A fitted model's guesses for real and hypothetical materials (not simulated directly).

WY/amorphous Al$_2$O$_3$ interface by ML-r2SCAN (remark: a learned potential made the glass) -> work of separation W$_{sep}$ without relaxation 3.26 J m-2